Estimated by a model fitted to DFT

1. cubic BaF$_2$(110) covered by body-centered cubic Na(100): ML-estimated r²SCAN+rVV10 (remark: this method failed a lab check: work of separation) work of interfacial separation 0.45 J m⁻²
2. tetragonal BaMoO$_4$(001) covered by body-centered cubic Ta(110): ML-estimated r²SCAN+rVV10 (remark: this method failed a lab check: work of separation) work of interfacial separation 2 J m⁻²
3. tetragonal Pt$_2$Si(112) covered by fcc Cu(110): ML-estimated r²SCAN+rVV10 work of interfacial separation 3.02 J m⁻²
4. TiN(001) on a LiYF$_4$(101) substrate: ML-estimated r²SCAN+rVV10 (remark: this method failed a lab check: a work of adhesion's change between two substrates) work of separation (WoS) 0.58 J m⁻²
5. P4/nmm HfSiS(001) on Fm-3m MgS(100): ML-estimated r²SCAN+rVV10 (remark: this method failed a lab check: work of separation) work of interfacial separation 1.1 J m⁻²
6. tetragonal SnO$_2$(101) covered by tetragonal Ba$_2$PbO$_4$(110): ML-estimated r²SCAN+rVV10 work of interfacial separation 1.71 J m⁻²
7. rhombohedral CuAlO$_2$(01$\bar{1}$2) covered by tetragonal SrS$_2$(112): ML-estimated r²SCAN+rVV10 work of interfacial separation 1.37 J m⁻²
8. cubic BaMoO$_3$(111) covered by CrSi2-type NbGe$_2$(0001): ML-estimated r²SCAN+rVV10 work of interfacial separation 2.91 J m⁻²
9. tetragonal CuInSe$_2$(101) covered by CsCl-type TiRe(110): ML-estimated r²SCAN+rVV10 (remark: this method failed a lab check: work of separation) work of interfacial separation 2.81 J m⁻²
10. rhombohedral Ca$_2$PI(0001) covered by hexagonal AuSn(10$\bar{1}$0): ML-estimated r²SCAN+rVV10 (remark: this method failed a lab check: work of separation) work of interfacial separation 0.24 J m⁻²
11. P-3m1 PtTe2(0001) on I4/mmm Gd2BiO2(101): ML-estimated r²SCAN+rVV10 work of interfacial separation 0.7 J m⁻²
12. cubic LaAlO$_3$(110) covered by orthorhombic P(010): ML-estimated r²SCAN+rVV10 work of interfacial separation 0.4 J m⁻²
13. rhombohedral Al$_6$Ge$_5$(11$\bar{2}$0) covered by orthorhombic YCuS$_2$(001): ML-estimated r²SCAN+rVV10 work of interfacial separation 0.76 J m⁻²
14. orthorhombic CaB$_2$O$_4$(001) covered by rhombohedral KHoS$_2$(10$\bar{1}$4): ML-estimated r²SCAN+rVV10 work of interfacial separation 0.49 J m⁻²
15. orthorhombic ScAlN$_2$(010) [wurtzite (10-10)] covered by monoclinic TaS$_3$(10$\bar{2}$): ML-estimated r²SCAN+rVV10 (remark: this method failed a lab check: work of separation) work of interfacial separation 1.3 J m⁻²
16. Pt3Sn(111) on TiO2(001) (brookite structure): ML-estimated r²SCAN+rVV10 (remark: this method failed a lab check: a work of adhesion's change between two substrates) work of separation (WoS) 1.08 J m⁻²
17. cubic Ca$_3$BiN(110) covered by orthorhombic Si$_2$N$_2$O(110): ML-estimated r²SCAN+rVV10 work of interfacial separation 1.55 J m⁻²
18. TiAl(101) on a Ni$_2$Si(101) substrate: ML-estimated r²SCAN+rVV10 (remark: this method has passed no lab check, and failed one on pairs that react) work of separation (WoS) 3.79 J m⁻²
19. trigonal CaZn$_2$As$_2$(10$\bar{1}$1) covered by body-centered cubic W(100): ML-estimated r²SCAN+rVV10 (remark: this method failed a lab check: work of separation) work of interfacial separation 2.28 J m⁻²
20. tetragonal ZnCN$_2$(110) covered by scheelite-type CaZnF$_4$(101): ML-estimated r²SCAN+rVV10 work of interfacial separation 0.98 J m⁻²
21. orthorhombic P(010) covered by hexagonal ZrB$_2$(11$\bar{2}$0): ML-estimated r²SCAN+rVV10 (remark: this method failed a lab check: work of separation) work of interfacial separation 1.82 J m⁻²
22. P42/mnm RuO2(100) on P63/mmc BaAgP(10-10): ML-estimated r²SCAN+rVV10 (remark: this method failed a lab check: work of separation) work of interfacial separation 1.43 J m⁻²
23. Ru(0001) on CeO2(111) (fluorite structure): ML-estimated r²SCAN+rVV10 (remark: this method failed a lab check: a work of adhesion's change between two substrates) work of separation (WoS) 1.76 J m⁻²
24. trigonal AgScSe$_2$(10$\bar{1}$0) covered by cubic BaF$_2$(111): ML-estimated r²SCAN+rVV10 work of interfacial separation 0.89 J m⁻²
25. triclinic HfZrO$_4$(101) [baddeleyite (-101)] covered by orthorhombic ZrSi(001): ML-estimated r²SCAN+rVV10 (remark: this method failed a lab check: work of separation) work of interfacial separation 1.84 J m⁻²
26. hexagonal cadmium sulfide (10-10) deposited on cubic potassium hexachloroplatinate (100): ML-estimated r²SCAN+rVV10 work of interfacial separation 0.31 J m⁻²
27. rhombohedral RbHoO$_2$(10$\bar{1}$4) covered by CrB-type TaB(010): ML-estimated r²SCAN+rVV10 (remark: this method failed a lab check: work of separation) work of interfacial separation 1.89 J m⁻²
28. cubic C(110) covered by orthorhombic HfSi$_2$(001): ML-estimated r²SCAN+rVV10 (remark: this method failed a lab check: work of separation) work of interfacial separation 4.2 J m⁻²
29. Pm-3m ThTe(100) on R-3m NaYS2(0001): ML-estimated r²SCAN+rVV10 (remark: this method failed a lab check: work of separation) work of interfacial separation 0.72 J m⁻²
30. rhombohedral BiAlO$_3$(11$\bar{2}$0) covered by cubic ThO$_2$(110): ML-estimated r²SCAN+rVV10 work of interfacial separation 1.58 J m⁻²
31. K2NiF4-type Ba$_2$ZrS$_4$(001) covered by cubic TaN(100): ML-estimated r²SCAN+rVV10 (remark: this method failed a lab check: work of separation) work of interfacial separation 1.02 J m⁻²
32. cubic SnTe(110) covered by trirutile MgSb$_2$O$_6$(100): ML-estimated r²SCAN+rVV10 work of interfacial separation 0.99 J m⁻²